Surrogate-model predictions for possibly hypothetical materials (not simulated directly)

Within ML-r2SCAN+rVV10, Cu2SnTe3O8Cl2 (space group P2/c) is found to have a hole effective mass of 11.2 m₀.
O10H8N8Co (space group C2/c) was studied in ML-r2SCAN+rVV10, where its hole effective mass equals 13.8 m₀.
Ca6Sr3SiSb2N2 (space group P-1) was studied in ML-r2SCAN+rVV10, where its hole effective mass equals 0.70 m₀.
Ru2TlRb3O8 (space group P-3m1) was studied in ML-r2SCAN, where its hole effective mass equals 15.8 m₀.
Within ML-r2SCAN+U, LiGaCr4O8 (space group F-43m) is found to have a hole effective mass of 5.9 m₀.
Within ML-r2SCAN+rVV10, CaSn2I6 (space group R-3m) is found to have a hole effective mass of 1.25 m₀.
Ca2TeS (space group Pmc21) was studied in ML-r2SCAN+rVV10, where its hole effective mass equals 0.77 m₀.
Within ML-r2SCAN, Zr3Ba5C2O15 (space group Pnma) is found to have a hole effective mass of 7.0 m₀.
Within ML-r2SCAN+rVV10, NaCa2Cl5 (space group Cmcm) is found to have a hole effective mass of 2.99 m₀.
PuPa2ZnO8 (space group I-4m2) was studied in ML-r2SCAN, where its hole effective mass equals 4.3 m₀.
Within ML-r2SCAN+rVV10, Bi3Se4Cl (space group Fd-3m) is found to have a hole effective mass of 1.13 m₀.
Ba2SrSeO6 (space group Fm-3m) was studied in ML-r2SCAN, where its hole effective mass equals 2.90 m₀.
Within ML-r2SCAN, without spin-orbit coupling, averaged at 300 K, over all directions, Sm2Si3O9 (space group P-1) is found to have a mean hole effective mass m_h* of 6.8 m₀.
Within ML-r2SCAN, PtSrAs2O5 (space group Cmc21) is found to have a hole effective mass of 1.75 m₀.
CsK2Br3 (space group Immm) was studied in ML-r2SCAN+rVV10, where its hole effective mass equals 2.59 m₀.
Ba4Sr6S5O5 (space group P42/m) was studied in ML-r2SCAN+rVV10, where its hole effective mass equals 1.79 m₀.
Pu3AgK2O12 (space group R-3m) was studied in ML-r2SCAN+U, where its hole effective mass equals 8.5 m₀.
KGeCoBr6 (space group C2/c) was studied in ML-r2SCAN+U+rVV10, where its hole effective mass equals 5.5 m₀.
Within ML-r2SCAN+rVV10, Cd2HgS3 (space group P-1) is found to have a hole effective mass of 0.97 m₀.
La3SbSe6 (space group Cmc21) was studied in ML-r2SCAN+rVV10, where its hole effective mass equals 1.76 m₀.
Within ML-r2SCAN, Th3GaN5 (space group Fm-3c) is found to have a hole effective mass of 0.92 m₀.
Within ML-r2SCAN+rVV10, C7H7Ag2BrO8F (space group P-1) is found to have a hole effective mass of 7.7 m₀.
TlInUBr6 (space group P-31c) was studied in ML-r2SCAN+U, where its hole effective mass equals 1.99 m₀.
Within ML-r2SCAN+rVV10, ZnH35C30N3O3 (space group P-1) is found to have a hole effective mass of 11.0 m₀.
Sr2AuP (space group R3m) was studied in ML-r2SCAN+rVV10, where its hole effective mass equals 5.1 m₀.
Within ML-HSE06 with spin-orbit coupling where it matters, averaged at 300 K, over all directions, C2MgFr3PS5 (space group P-4) (carriers: both) is found to have a direction-averaged hole mass from HSE06 of 3.6 m₀.
Within ML-r2SCAN+rVV10, KH10C14N5O3 (space group P-1) is found to have a hole effective mass of 9.7 m₀.
ZnVO(SeO3)2 (space group P21/c) was studied in ML-r2SCAN+U, where its hole effective mass equals 13.9 m₀.
Within ML-r2SCAN, SrBa4O5 (space group R-3m) is found to have a hole effective mass of 1.51 m₀.
Within ML-r2SCAN, CaSn3O4 (space group P-62c) is found to have a hole effective mass of 1.02 m₀.
IrPSe (space group P213) was studied in an ML model of a calculation of effective masses (r2SCAN on HSE06+D3's structure, without spin-orbit coupling), where its mean hole effective mass m_h* equals 0.51 m₀.
C21H25BiO6 (space group P1) was studied in ML-r2SCAN+rVV10, where its hole effective mass equals 8.7 m₀.